# Neural-network predictions for possibly hypothetical materials

With ML-r2SCAN meta-GGA, we obtain for InBiO3 (space group R-3) a conduction-band effective mass parallel to the ab plane of 0.81 m_0. Calculations on ordered Hg0.5Cd0.5Se (space group P3m1) with ML-r²SCAN+rVV10 yield a conduction-band effective mass parallel to the ab plane of 0.039 m_0. With ML-r²SCAN+rVV10, we obtain for FrKMg2As2 (space group P4mm) a conduction-band effective mass parallel to the ab plane of 0.165 m_0. Calculations on Cs2SrMnI6 (space group P-3m1) with ML-r²SCAN+U+rVV10 yield a conduction-band effective mass parallel to the ab plane of 2.15 m_0. With ML-r²SCAN+U, we obtain for La7Mo7Te30 (space group R-3) a conduction-band effective mass parallel to the ab plane of 2.05 m_0. Calculations on TiPdO4 (space group I41md) with ML-r²SCAN+U yield a conduction-band effective mass parallel to the ab plane of 0.93 m_0. With ML-r²SCAN+U, we obtain for Tl3WF8 (space group I-42m) a conduction-band effective mass parallel to the ab plane of 0.93 m_0. Calculations on SrMg2V2O8 (space group I41/acd) with ML-r2SCAN meta-GGA yield a conduction-band effective mass parallel to the ab plane of 10.0 m_0.